Estimated by a model fitted to DFT

Calculations on a H interstitial defect complexed with C at the O position in MgO with ML-predicted HSE06 hybrid DFT yield an E_bind (isolated defects minus complex) for E_F at the VBM of -2.06 eV.
With surrogate HSE06 hybrid DFT, we obtain for Y at the Si position complexed with B at the Si position in β-Si3N4 (remark: shallow levels aren't counted) a double acceptor level (-/2-) above E_v of 2.04 eV.
Calculations on interstitial Mo (Mo_i) diffusion in rhombohedral LaAlO3 (q=+6) with ML-predicted HSE06 hybrid DFT yield a migration barrier of 3.24 eV.
With ML-predicted HSE06 hybrid DFT, we obtain for a Cu interstitial defect complexed with Si at the Hf position in HfZrO4 in Pc (ordered alloy structure) (remark: shallow levels aren't counted) a transition level (+/-) above E_v of 4.54 eV.
Calculations on Fe on Ga's site next to Si on Ga's site in beta-Ga2O3 in C2/m with ML-predicted HSE06 hybrid DFT (remark: shallow levels aren't counted) yield a double donor level (2+/+) above E_v of 0.39 eV.
With ML-estimated HSE06 hybrid DFT, we obtain for F on O's site next to Ta on Y's site in cubic Y2O3 in Ia-3 (remark: shallow levels aren't counted) a donor level (+/0) above E_v of 4.93 eV.
Calculations on a K interstitial defect complexed with Fe at the In position in InP with ML-HSE06 hybrid DFT yield an E_bind (isolated defects minus complex) for neutral pair from neutral constituents of 1.16 eV.
Calculations on a Cl interstitial defect complexed with Ge at the La position in hexagonal La2O3 in P-3m1 with surrogate HSE06 hybrid DFT yield an E_bind (isolated defects minus complex) for (Ge_La–Cl_i)³⁺ from Ge_La⁺ + Cl_i²⁺ of 0.54 eV.